Q: What does ML-r2SCAN give for amorphous Zn40Si34Sb26 oxide (remark: a learned potential made the glass)?
A: The static dielectric constant is 9.8.

Q: What does ML-r2SCAN+U give for the (011) surface plane of thallium sodium gallium oxide Tl$_{2}$NaGaO$_{4}$ [Fddd] (from the bulk band edges)?
A: The ionization energy is 4.90 eV.

Task: estimate the ML-r2SCAN result for NiCaP4O12 [No. 15] (temperature: 300 K).
Answer: isotopically pure lattice thermal conductivity 1.57 W/(m K)

Task: estimate the ML-r2SCAN result for Tl$_{3}$(UO$_{6}$)(BO$_{3}$) [P6$_{3}$].
Answer: formation energy -1.80 eV per atom